Q: What does an ML model of the study of a defect (r2SCAN, against HSE06's band edges) give for Pd_i in CaTiO3 (space group Pnma, no. 62) (remark: further charges may be stable)?
A: The formation energy of the defect with the Fermi level at mid-gap, under growth conditions that favour it is 3.06 eV.

Q: What does ML-r2SCAN+rVV10 with HSE06 band edges give for V on Nb's site in Au3NbTe4 (space group P-43m) (remark: further charges may be stable)?
A: The (0/-) thermodynamic transition level above the valence band edge is 0.83 eV.

Task: estimate the ML-r2SCAN result for Hf2TcIn (space group Fm-3m).
Answer: ΔHf -0.26 eV/atom

Q: What does ML-r2SCAN+rVV10 with HSE06 band edges give for a Ta(110) coating on SnO(001) (litharge structure)?
A: The Schottky barrier Φn is -0.13 eV.

Task: estimate the ML-r2SCAN result for ZrAg3Si (space group Cmcm, no. 63).
Answer: free-carrier plasma frequency 3.63 eV

Q: What does ML-r2SCAN+rVV10 give for Y2SnTePt3 (space group P-6m2, no. 187)?
A: The G is 39.2 GPa.

Task: estimate the ML-r2SCAN+rVV10 with HSE06 band edges result for P21/m HfS3(001) on P63mc AlN(10-10).
Answer: ΔEv (HfS3 relative to AlN) -0.09 eV

Q: What does ML-r2SCAN+rVV10 give for Ba3As2O8(0001) with a Nd2O3(0001) overlayer (remark: this method failed a lab check)?
A: The interface separation energy is 0.58 J m⁻².